Machine-learning estimates, not calculations

| crystal | space group | case | theory | remark | result |
|---|---|---|---|---|---|
| 4H-silicon carbide | - | (N_Si + H_i) complex | ML-estimated HSE06 | shallow levels aren't counted | transition level ε(+1/+2) measured from the VBM 1.01 eV |
| magnesium oxide | - | (As_O + V_O) complex | estimated HSE06 | - | pairing energy (As_O (q = +2) + V_O (q = +2) ⇌ (As_O-V_O) (q = +4), isolated defects minus complex) -0.37 eV |
| baddeleyite-type hafnium oxide | - | (Si_O + Sr_Hf) complex | estimated HSE06 | - | pairing energy (Si_O (q = 0) + Sr_Hf (q = -2) ⇌ (Si_O-Sr_Hf) (q = -2), isolated defects minus complex) 0.75 eV |
| monoclinic ZrO2 | P21/c | Al on Zr's site next to Zn on Zr's site | ML-HSE06 | shallow levels aren't counted | transition level ε(−3/−1) measured from the VBM 1.79 eV |
| gallium antimonide | - | P diffusing interstitially, neutral | ML-predicted HSE06 | - | migration barrier 0.55 eV |
| ordered crystalline IGZO | - | Se diffusing interstitially, +6 charge state | estimated HSE06 | - | migration barrier 2.52 eV |
| beta-Ga2O3 | C2/m | Hf on Ga's site next to interstitial Cl | ML-estimated HSE06 | shallow levels aren't counted | transition level ε(+1/+2) measured from the VBM 2.28 eV |
| fluorite-type calcium fluoride | - | Sb diffusing interstitially, +3 charge state | ML-estimated r²SCAN | - | migration barrier 2.1 eV |